an ML model of a dielectric-dependent hybrid + spin-orbit coupling gives the β-(AlxGa1−x)2O3 (x = 0.125)/β-Ga2O3 interface grown on β-Ga2O3(010) (remark: this method failed a lab check) a conduction-band edge of β-Ga2O3 above that of β-Al0.25Ga1.75O3 of -0.2 eV.